Estimates from a network trained on simulations for possibly hypothetical materials (not simulated directly)

monolayer MoSSe (Se side down) on Pb(100) by ML-r2SCAN+rVV10 -> work of separation without relaxation 0.38 J/m^2